Surrogate-model predictions

{"compound": "Hf0.5Zr0.5O2 in hafnia's polar orthorhombic form, with Hf and Zr in alternate (001) planes", "system": "interstitial Be next to interstitial Mn", "method": "estimated HSE06", "remark": "shallow levels aren't counted", "transition level below conduction band (+1/-1) [eV]": 1}
{"compound": "4H-SiC", "space_group": "P63mc", "system": "Mo on C's site next to a vacancy of C", "method": "ML-predicted HSE06", "binding energy (attraction positive) for Mo_C(+1) + v_C(+2) → Mo_C–v_C(+3) [eV]": 0.54}
{"compound": "m-HfO2", "system": "C on the O sublattice paired with Na occupying one Hf site at nearest-neighbour distance", "method": "ML-estimated HSE06", "remark": "shallow levels aren't counted", "-3/-5 charge-state transition energy above the VBM [eV]": 4.23}
{"compound": "α-quartz SiO2", "system": "S in place of one O atom beside substitutional P on the O sublattice", "method": "ML-HSE06", "remark": "shallow levels aren't counted", "transition level above valence band (+2/+1) [eV]": 1.47}